Calculated results with some random noise added

monoclinic HfO2 (P2_1/c), lanthanum at the hafnium position neighboring a copper interstitial | approximate HSE06 | Eb (energy cost of separating the pair) for (La_{Hf}-Cu_{i})^{•} formed from La_{Hf}′ + Cu_{i}^{••}: 0.55 eV